Output of a DFT surrogate for materials that may not exist (not calculations).

With ML-GGA-PBEsol, we obtain for the (211) Ag₂Ga surface (space group I4/mmm) an E_vac − EF of 4.42 eV.

With ML-DFT-LDA, we obtain for the (100) Ce₉Li₄O₁₆ surface (space group Fmm2) an E_vac − EF of 2.68 eV.

With ML-r²SCAN, we obtain for the (112̄0) CdCl₂H₂O₂Yb surface (space group P3m1) an E_vac − EF of 3.63 eV.

With ML-r²SCAN, we obtain for the (201) Ba₃In₂Zn surface (space group Cmmm) an E_vac − EF of 2.62 eV.

Calculations on the (105) Al₃Ir₄Li surface (space group I4/mmm) with ML-r²SCAN yield an E_vac − EF of 4.55 eV.

With ML-r²SCAN, we obtain for the (211) CrTaV surface (space group Imma) an E_vac − EF of 4.13 eV.

Calculations on the (101̄4) NSi₂Ta₄ surface (space group R3̄m) with ML-r²SCAN yield an E_vac − EF of 4.10 eV.

With ML-r2SCAN+rVV10, we obtain for the (120) PdY₃ surface (space group Pnma) an E_vac − EF of 3.32 eV.

With ML-r²SCAN, we obtain for the (041) Ca₃Hg₂Zn₃ surface (space group Cmcm) an E_vac − EF of 2.98 eV.

Calculations on the (211) B₂Fe₅GaY₂ surface (space group P4/mbm) with ML-r²SCAN yield an E_vac − EF of 3.53 eV.

Calculations on the (010) surface of ErSi (space group Cmcm) with ML-r2SCAN+rVV10 yield an E_vac − EF of 2.49 eV.

With ML-r2SCAN+rVV10, we obtain for the (011) In₆Rh₅Zr surface (space group Pmmn) an E_vac − EF of 4.36 eV.